Estimates, from a fitted model

compound | ML-estimated Debye characteristic temperature [K]
Pd0.0425Cu0.0075Bi2Te3 158
Zn0.99Cd0.01O 421
PrPdBi2 174
Fe1.04Rh0.96 353
Ni6Mo6N 476
Ta0.09Mo0.91 431
TbPt2Pb 197
AlPd2Rh5B2 339
Cd2SiGeP4 351
Mg4P6Ru7 382
Re2Ge 304
GaCu 344
SrGe6 (space group R-3m) 282
CsPt2Ge2C 207
NdGe4As12 269
CoOs 431
Ag3SbO4 213
B3.68Se0.32C 1118
TaCoSi 477
Zr0.94Hf0.06Br3.1 148
TiNiN 574
NdMnSn2 233
TiRuAs 340
C9H6TbO3 (space group P21/m, monoclinic) 303